Values estimated by a neural network for materials that may not exist (not calculations):

CsTa3O6(SeO3)2 in P-3m1, Ba substituting for Cs (Ba_Cs), at the defect's most favorable μ limit by ML-r²SCAN with HSE06 band edges (remark: further charges may be stable) => formation energy (charge 0, Fermi level at VBM) 1.99 eV
CuGa3As2Te2 in P-4m2, F substituting for Te (F_Te), at the defect's most favorable μ limit by ML-r²SCAN+rVV10 with HSE06 band edges (remark: further charges may be stable) => formation energy (charge 0, Fermi level at VBM) 2.31 eV
ordered Cd0.75Zn0.25S in P-43m, Li substituting for Zn (Li_Zn), at the defect's most favorable μ limit by ML-r²SCAN with HSE06 band edges (remark: further charges may be stable) => formation energy (charge 0, Fermi level at VBM) 1.20 eV
CaZnSe2 in R3m, La substituting for Ca (La_Ca), at the defect's most favorable μ limit by ML-r²SCAN+rVV10 with HSE06 band edges (remark: further charges may be stable) => formation energy (charge 0, Fermi level at VBM) 0.94 eV
CsCdP3O9 in Pnma, In substituting for Cd (In_Cd), at the defect's most favorable μ limit by ML-r²SCAN with HSE06 band edges (remark: further charges may be stable) => formation energy (charge 0, Fermi level at VBM) 1.77 eV
MgHf2O5 in Cmcm, Sc on Hf's site, in the growth that favours it most by ML-r²SCAN with HSE06 band edges (remark: further charges may be stable) => formation energy (charge 0, Fermi level at VBM) 1.90 eV
ordered Sr0.25Ca0.75Mg3Ge2 in P21/c, Dy substituting for Sr (Dy_Sr), at the defect's most favorable μ limit by ML-r²SCAN with HSE06 band edges (remark: further charges may be stable) => formation energy (charge 0, Fermi level at VBM) 0.47 eV
Bi3GaO6 in Ia-3, Sn substituting for Bi (Sn_Bi), at the defect's most favorable μ limit by ML-r²SCAN with HSE06 band edges (remark: further charges may be stable) => formation energy (charge 0, Fermi level at VBM) 1.69 eV
Li3Cd2SbO6 in Fddd, Sb on Li's site, in the growth that favours it most by ML-r²SCAN with HSE06 band edges (remark: further charges may be stable) => formation energy (charge 0, Fermi level at VBM) 3.00 eV
MoSeS in P-6m2, Ta substituting for Mo (Ta_Mo), at the defect's most favorable μ limit by ML-r²SCAN+rVV10 with HSE06 band edges (remark: further charges may be stable) => formation energy (charge 0, Fermi level at VBM) 0.18 eV
InSb2Se4Cl in C2/m, Sb vacancy, in the growth that favours it most by ML-r²SCAN+rVV10 with HSE06 band edges (remark: further charges may be stable) => formation energy (charge 0, Fermi level at VBM) 1.36 eV
Cu6Hg3As4O12 in R3, Y substituting for Hg (Y_Hg), at the defect's most favorable μ limit by ML-r²SCAN with HSE06 band edges (remark: further charges may be stable) => formation energy (charge 0, Fermi level at VBM) 2.87 eV
CaBi2HfO6 in R3, Al substituting for Hf (Al_Hf), at the defect's most favorable μ limit by ML-r²SCAN with HSE06 band edges (remark: further charges may be stable) => formation energy (charge 0, Fermi level at VBM) 1.58 eV
SiSe2 in P21/c, Br substituting for Se (Br_Se), at the defect's most favorable μ limit by ML-r²SCAN+rVV10 with HSE06 band edges (remark: further charges may be stable) => formation energy (charge 0, Fermi level at VBM) 1.69 eV
Ag2CdSiTeSe3 in Cm, Sr substituting for Ag (Sr_Ag), at the defect's most favorable μ limit by ML-r²SCAN+rVV10 with HSE06 band edges (remark: further charges may be stable) => formation energy (charge 0, Fermi level at VBM) 2.00 eV
GaTaO4 in P2/c, W substituting for Ta (W_Ta), at the defect's most favorable μ limit by ML-r²SCAN with HSE06 band edges (remark: further charges may be stable) => formation energy (charge 0, Fermi level at VBM) 0.77 eV
Sr3Al3As5 in R-3c, Sr vacancy (V_Sr), at the defect's most favorable μ limit by ML-r²SCAN+rVV10 with HSE06 band edges (remark: further charges may be stable) => formation energy (charge 0, Fermi level at VBM) 2.07 eV
Cu3Sn2Ge3P6 in I-43m, Cu vacancy (V_Cu), at the defect's most favorable μ limit by ML-r²SCAN with HSE06 band edges (remark: further charges may be stable) => formation energy (charge 0, Fermi level at VBM) 0.43 eV
Sr2BN2F in Pnma, Be substituting for B (Be_B), at the defect's most favorable μ limit by ML-r²SCAN with HSE06 band edges (remark: further charges may be stable) => formation energy (charge 0, Fermi level at VBM) 2.10 eV
Ba3Al3As5 in R-3c, Se on As's site, in the growth that favours it most by ML-r²SCAN+rVV10 with HSE06 band edges (remark: further charges may be stable) => formation energy (charge 0, Fermi level at VBM) 1.60 eV
BeZnGe2As4 in I-4, Al substituting for Ge (Al_Ge), at the defect's most favorable μ limit by ML-r²SCAN with HSE06 band edges (remark: further charges may be stable) => formation energy (charge 0, Fermi level at VBM) 0.43 eV
Mg2C3 in C2/m, B on C's site, in the growth that favours it most by ML-r²SCAN with HSE06 band edges (remark: further charges may be stable) => formation energy (charge 0, Fermi level at VBM) 1.37 eV
AgHg2AlS4 in I-42m, interstitial H (H_i), at the defect's most favorable μ limit by ML-r²SCAN with HSE06 band edges (remark: further charges may be stable) => formation energy (charge 0, Fermi level at VBM) 1.41 eV
Cu2CdGeSe3S in Cm, B substituting for Ge (B_Ge), at the defect's most favorable μ limit by ML-r²SCAN with HSE06 band edges (remark: further charges may be stable) => formation energy (charge 0, Fermi level at VBM) 1.70 eV
Li5U3Pa3Ta2O24 in P-1, U vacancy, in the growth that favours it most by ML-r²SCAN with HSE06 band edges (remark: further charges may be stable) => formation energy (charge 0, Fermi level at VBM) 7.22 eV
ordered Ga0.75Al0.25Sb in P-43m, Eu substituting for Al (Eu_Al), at the defect's most favorable μ limit by ML-r²SCAN+rVV10 with HSE06 band edges (remark: further charges may be stable) => formation energy (charge 0, Fermi level at VBM) 2.38 eV
Ga3AlAs4 in P-43m, interstitial H, in the growth that favours it most by ML-r²SCAN with HSE06 band edges (remark: further charges may be stable) => formation energy (charge 0, Fermi level at VBM) 2.66 eV
Rb3PO3S in P21/m, Se on P's site, in the growth that favours it most by ML-r²SCAN with HSE06 band edges (remark: further charges may be stable) => formation energy (charge 0, Fermi level at VBM) 2.64 eV
ZnSiO3 in R3c, Zn vacancy (V_Zn), at the defect's most favorable μ limit by ML-r²SCAN with HSE06 band edges (remark: further charges may be stable) => formation energy (charge 0, Fermi level at VBM) 3.94 eV
ordered MgSn0.5Si0.5P2 in I-4, Sc substituting for Sn (Sc_Sn), at the defect's most favorable μ limit by ML-r²SCAN with HSE06 band edges (remark: further charges may be stable) => formation energy (charge 0, Fermi level at VBM) 2.51 eV
Cs6Ra6Na2Cd3Se11 in Fdd2, interstitial Ra (Ra_i), at the defect's most favorable μ limit by ML-r²SCAN with HSE06 band edges (remark: further charges may be stable) => formation energy (charge 0, Fermi level at VBM) 3.19 eV
Ag2BeSnSe4 in I-42m, Cu substituting for Be (Cu_Be), at the defect's most favorable μ limit by ML-r²SCAN+rVV10 with HSE06 band edges (remark: further charges may be stable) => formation energy (charge 0, Fermi level at VBM) 0.33 eV